Machine-learning estimates for materials that may not exist (not calculations):

Cr3Ir3Rh2 [R-3m, no. 166]
functional: ML-r²SCAN
lead of parallel spins over the best other order: -185 meV per magnetic atom

CaPt2Ir [P63/mmc, no. 194]
functional: ML-r²SCAN
lead of parallel spins over the best other order: -1 meV per magnetic atom

Ag4Mn [I4/m, no. 87]
functional: ML-r²SCAN
lead of parallel spins over the best other order: -1 meV per magnetic atom

CoAl2S4 [P-421m]
functional: ML-r2SCAN+rVV10
lead of parallel spins over the best other order: -36 meV per magnetic atom

PuRh2P2 [I4/mmm, no. 139]
functional: ML-r²SCAN
lead of parallel spins over the best other order: -43 meV per magnetic atom

Mn3Ge6O16 [P1]
functional: ML-r2SCAN+U+rVV10
lead of parallel spins over the best other order: -6 meV per magnetic atom

Ca2FeO3F [P4/nmm, no. 129]
functional: ML-r2SCAN+U
lead of parallel spins over the best other order: -206 meV per magnetic atom

Mo7O8 [Fm-3m, no. 225]
functional: ML-r2SCAN+U
lead of parallel spins over the best other order: -80 meV per magnetic atom

CoBe2 [P-62m]
functional: ML-r²SCAN
lead of parallel spins over the best other order: -3 meV per magnetic atom

Pd2CrRh3Se8 [R3m, no. 160]
functional: ML-r2SCAN+rVV10
lead of parallel spins over the best other order: -2 meV per magnetic atom

ZnNiSb2O5 [P21/c, no. 14]
functional: ML-r2SCAN+U+rVV10
lead of parallel spins over the best other order: -6 meV per magnetic atom

Ca8PbCu7F32 [P2, no. 3]
functional: ML-r2SCAN+U
lead of parallel spins over the best other order: -1 meV per magnetic atom

Ac2ZnNi7O12 [P-1, no. 2]
functional: ML-r2SCAN+U
lead of parallel spins over the best other order: -31 meV per magnetic atom

Na2GdScO4 [P-31m]
functional: ML-r2SCAN+rVV10
lead of parallel spins over the best other order: -2 meV per magnetic atom

CaMn4O5 [I4/m, no. 87]
functional: ML-r2SCAN+U
lead of parallel spins over the best other order: -51 meV per magnetic atom

Sr4Ti3V(BO3)8 [R-3c, no. 167]
functional: ML-r2SCAN+rVV10
lead of parallel spins over the best other order: 0 meV per magnetic atom

AgGaCr4Se8 [P21/c]
functional: ML-r²SCAN
lead of parallel spins over the best other order: 2 meV per magnetic atom

Mn14Ir7Pt13RhAu [P-4m2, no. 115]
functional: ML-r²SCAN
lead of parallel spins over the best other order: -156 meV per magnetic atom

Ni8Zn7Mo12O48 [P1, no. 1]
functional: ML-r²SCAN
lead of parallel spins over the best other order: -8 meV per magnetic atom

Ca8PdCu7F32 [P2, no. 3]
functional: ML-r2SCAN+U
lead of parallel spins over the best other order: -3 meV per magnetic atom

Mn6AuC [I4mm, no. 107]
functional: ML-r²SCAN
lead of parallel spins over the best other order: -159 meV per magnetic atom

CoAlO3 [R3c, no. 161]
functional: ML-r²SCAN
lead of parallel spins over the best other order: -7 meV per magnetic atom

SrSmCrTcO6 [P2/c, no. 13]
functional: ML-r²SCAN
remark: 4f moments left out
lead of parallel spins over the best other order: -208 meV per magnetic atom